# ML estimates for possibly hypothetical materials

| crystal | functional | remark | result |
|---|---|---|---|
| amorphous Hf70Si14La11Sr5 oxynitride with 12% N | ML-r²SCAN+rVV10 | a learned potential made the glass | volumetric mass density 7.98 g cm⁻³ |
| hexagonal Hf(10-11)/orthorhombic Nd2S3(100) interface | ML-r²SCAN+rVV10 | this method failed a lab check | ideal work of separation (W_sep) 2.08 J/m^2 |